The following values are all machine-learning estimates of the named functional's results, rather than calculations or measurements. Some random noise has been added.

The ML-predicted r2SCAN functional places the interfacial work of separation (both surfaces relaxed, impurity retained by the one that binds it more strongly) for the Zr(0001)/FeB-type TiSi(110) interface with 8.1e14 C atoms per square centimetre (remark: not checked against measurements) at about 2.31 J/m².
If ML-predicted r2SCAN+rVV10 is used for a layer of TiAl(101) on a substrate of LiCl(110) (rock salt structure) with 0.19 ML of H sandwiched between them (remark: this method failed a lab check: a work of adhesion's change between two substrates), the resulting work of separation (relaxed, with the impurity staying on whichever surface gives the lower energy) is 0.78 J/m².
ML-predicted r2SCAN+rVV10 puts the impurity-modified work of separation for Cu(001) on rock salt-type VN(110) with C impurities at 4.2e14 cm⁻² between them (remark: this method has passed no lab check, and failed one on pairs that react) at 2.9 J/m².
For a system consisting of the Au(001)/Pd2Si(0001) (Fe2P structure) interface after the addition of 8.3 O atoms per square nanometre (remark: not checked against measurements), the ML-predicted r2SCAN work of separation (relaxed separated slabs minus the joined interface, per unit area, with the impurity on its preferred side) is 0.4 J/m2.
The relaxed adhesion energy (work per area to split the interface, minimized over which surface keeps the impurity) that ML-predicted r2SCAN+rVV10 assigns to a film of Mo(110) on ZrO2(001) (tetragonal zirconia structure) with 4.4 atoms of C per square nanometre at the interface (remark: this method failed a lab check: a work of adhesion's change between two substrates) is about 1.5 J/m2.
The ML-predicted r2SCAN result for the relaxed work of separation (cost per unit area of detaching the film, with the impurity on the more favourable face) of the Pd(111)-on-SiO2(101) (α-cristobalite structure) interface carrying Cl at an areal density of 8.6 nm^-2 (remark: not checked against measurements) is about 0.2 J/m2.
According to ML-predicted r2SCAN, the film-substrate work of separation (including relaxation, with the impurity remaining on the surface where it is more stable) for Ag(111) deposited over 12.9 atoms/nm² of Si on ζ-Fe2N-type W2C(101) (remark: not checked against measurements) equals about 1.3 J/m².
What does ML-predicted r2SCAN+rVV10 give for the work of separation (relaxed, with the impurity staying on whichever surface gives the lower energy) of the interface between In(101) and Al-ended aluminium diboride-type AlB2(0001) containing a sheet density of 5.7e14 H atoms per cm² (remark: this method has passed no lab check, and failed one on pairs that react)? 0.68 J/m2.
[ML-predicted r2SCAN+rVV10] The work of separation after relaxation for the Ni(001)/corundum-type Al2O3(11-20) junction incorporating 12.6 atoms/nm² of C (remark: this method failed a lab check: a work of adhesion's change between two substrates) is 0.4 J/m2.
According to ML-predicted r2SCAN+rVV10, the relaxed work of adhesion for the interface between Sb(0001) and B-type pentoxide-type Ta2O5(100) containing 2.8 O atoms per square nanometre (remark: this method failed a lab check: a work of adhesion's change between two substrates) equals 0.98 J/m2.
For a system consisting of the Co(0001)/PdCoO2(01-12) (delafossite structure) interface with 7.3e14 H atoms per square centimetre (remark: this method has passed no lab check, and failed one on pairs that react), the ML-predicted r2SCAN+rVV10 relaxed adhesion energy (work per area to split the interface, minimized over which surface keeps the impurity) is about 2.0 J/m2.
The ML-predicted r2SCAN+rVV10 value of the work of separation (relaxed separated slabs minus the joined interface, per unit area, with the impurity on its preferred side) for an overlayer of Ta(110) on TiO2-ended cubic perovskite-type SrTiO3(001) with N impurities at 1.3e15 cm⁻² at the buried interface (remark: this method failed a lab check: a work of adhesion's change between two substrates) is about 1.33 J/m2.
The table lists the ML-predicted r2SCAN+rVV10 relaxed interfacial work of separation for K(110) on calcium hexaboride-type YB6(111) with S at a dose of 5.5e14 cm^-2 trapped beneath the film (remark: this method has passed no lab check, and failed one on pairs that react) as 0.6 J/m2.
In the case of RuSi(110) (caesium chloride structure) coated with Fe(110), with S at 12.5 atoms per nm² at the boundary (remark: not checked against measurements), the interfacial work of separation (both surfaces relaxed, impurity retained by the one that binds it more strongly) from ML-predicted r2SCAN is about 0.83 J/m².
At the ML-predicted r2SCAN level, the relaxed work of separation for the Pb(111)/B-ended aluminium diboride-type TaB2(0001) interface with 1.14 ML of B (remark: not checked against measurements) is 0.6 J/m².
ML-predicted r2SCAN puts the relaxed separation work (lower of the values for leaving the impurity on the film or on the substrate) for the TiN(001)/NiGe(111) (MnP structure) boundary decorated with 6.1e14 atoms/cm² of B (remark: not checked against measurements) at 0.9 J/m2.
In the case of V(110) on MgAl2O4(001) (spinel structure) with S at a coverage of 1/2 ML between them (remark: not checked against measurements), the relaxed work of separation from ML-predicted r2SCAN is 0.1 J/m2.
In ML-predicted r2SCAN, the film-substrate work of separation (including relaxation, with the impurity remaining on the surface where it is more stable) associated with Si-ended X1 oxyorthosilicate-type La2SiO5(010) covered first with N at an areal density of 9.7 nm^-2 and then with Nb(110) (remark: not checked against measurements) is 0.6 J/m².
